Estimates, from a fitted model

# ML-estimated band gap [eV]; ML-estimated Young modulus [GPa]
Cu0.24Zn0.76SeO3 2.99, 61
Ba₀.₀₂Cd₀.₉₈Te 1.56, 36.1
Ba₂AgO₃ [Fddd] 1.06, 101
LiCeSiO4 3.89, 152
Ga₀.₆₈Cu₀.₅S₃.₃₂ 2.05, 43.7
Na₁.₉Cs₀.₁SrGeS₄ 3.83, 42.3
Cd₀.₉₈Sc₀.₀₂O [Fm3̄m] 2.55, 129
Al₁.₉₂In₀.₀₈P₃H₃O₉ 7.07, 80
TiSeO 0.51, 77
Fe0.95Sb0.05Se2 [Pa-3] 0.80, 194
Mg₂HgS₃ 2.90, 51
Eu3As2S7.25O0.75 [R-3c] 1.57, 56
Al3SeCl13 3.65, 12.7
Y₂NI₃ 2.97, 37.8
Sr₉Nd₄Si₆O₁₅ 1.82, 123
SnS₃Se₃P₂ 1.91, 31.3
AgBaAsS₃ 2.27, 42.3
Nb₂AgPS₉.₈₅O₀.₁₅ 1.74, 35.3
Ta2Ni(SrO3)3 3.94, 205
RbAuSe₂ 1.40, 23.4
RbInC₃O₈ 4.88, 48.0
NiPt₂Pb₂O₈ 1.12, 142
Ca₀.₉₅Sr₀.₀₅SnB₂O₆ 5.29, 157
Bi3TaSe7 0.45, 48.5
Zn₄PbSe₄S 2.04, 55
AgAlCd₂S₄ 2.56, 53
MoS₀.₂₂Se₁.₇₈ 1.56, 84
KYb₂Al₃O₈ 4.14, 188
SrCu₂SnSe₄ (copper strontium tin selenide) 1.59, 52
Ba(CdN)₂ 0.96, 120
CrSbTeSe₂ 0.43, 53
Y₂VMnTe₆ 0.11, 53